# Estimates from a network trained on simulations for known or invented materials (not calculations)

ML-r2SCAN run on Co2Ir3Al2(101) slab (I4/mmm) finished: work function = 4.7 eV
ML-r2SCAN run on GaAl3As4 (P-43m), neutral Ga vacancy, Ga-rich finished: defect formation energy = 4.3 eV
ML-r2SCAN run on amorphous Hf68Zr21La11 oxide (remark: a learned potential made the glass) finished: static dielectric constant = 21
ML-r2SCAN+rVV10 with HSE06 band edges run on Pt(111)/LaAlO3(11−20) (rhombohedral perovskite type) interface finished: electron barrier = 2.3 eV
ML-HSE06 run on BaSn(SO4)2 (P-1) finished: predicted band gap = 5.4 eV
ML-HSE06 + spin-orbit coupling run on In0.6875Ga0.3125As0.5625P0.4375/GaAs heterostructure on InAs0.625P0.375(001) (remark: this method failed a lab check) finished: electron barrier from the first layer into the second = 0.0 eV
ML-r2SCAN run on PdAgAs2(10-10) slab (P-3m1) finished: surface energy = 0.6 J/m2
ML-r2SCAN+rVV10 with HSE06 band edges run on P63/mmc InSe(0001) on Pnma BaV2O6(100) finished: valence offset (film less substrate) = 3.7 eV
an ML model of a dielectric-dependent hybrid + spin-orbit coupling run on β-Al1.5In0.5O3/β-Al1.25Ga0.75O3 on β-Al0.75Sc0.25GaO3(−201) (remark: this method failed a lab check) finished: hole barrier from the first layer into the second = 0.3 eV
ML-r2SCAN+D3 run on amorphous Si25As12Sb12Se51 (remark: a learned potential made the glass) finished: predicted gap without tail states = 1.8 eV
ML-r2SCAN run on Ti5FeIr6(170) slab (Immm) finished: work function = 4.2 eV
ML-r2SCAN+rVV10 run on CsK2RbCd4Sb4 (P-3m1) finished: energy of formation = -0.5 eV/atom
ML-r2SCAN+U run on Co3MnSe8 (P63mc) finished: energy of formation = -0.4 eV/atom
ML-r2SCAN+rVV10 run on Sr3Sc4Be2Al6Se20 (P-3m1), temperature: 300 finished: mean lattice thermal conductivity with one isotope of each element at 300 K by the Boltzmann equation in r2SCAN = 2.4 W/(m K)
ML-r2SCAN on a learned potential's paths run on Mo2PdB2 (Immm), B vacancy diffusion, path: the easiest finished: migration barrier = 1.9 eV
ML-r2SCAN+rVV10 run on Ga2CuPd10Se5 (Fd-3m) finished: bulk modulus = 130 GPa
ML-r2SCAN run on largely disordered Cd3Al deposited on ZrO2, with 7 O/nm² at the interface (remark: a learned potential made the glass; this method failed a lab check) finished: effective work function = 4.3 eV
ML-r2SCAN run on vanadium(V) oxide (C2/c) (remark: without LO-TO splitting) finished: top optical phonon = 970 cm-1
ML-r2SCAN+U run on Cr2SrSn4O12 (P4/nbm) finished: bulk modulus = 170 GPa
ML-r2SCAN+D3 run on Sb52Se36S7Ge5 glass (remark: a learned potential made the glass) finished: predicted gap without tail states = 1.2 eV
ML-r2SCAN+rVV10 run on Te67Se26Ge7 glass (remark: a learned potential made the glass) finished: density = 5.3 g/cm³
an ML model of a dielectric-dependent hybrid + spin-orbit coupling run on AgNb0.25Ta0.75O3/Pb0.5Sr0.5TiO3 heterostructure on La0.5Bi0.5ScO3(001) (remark: this method failed a lab check) finished: hole barrier from the first layer into the second = -0.3 eV
ML-r2SCAN run on magnesium metavanadate (Amm2) finished: static permittivity = 8
ML-HSE06 run on In2CaTiO6 (P21/c) finished: electronic permittivity = 4.4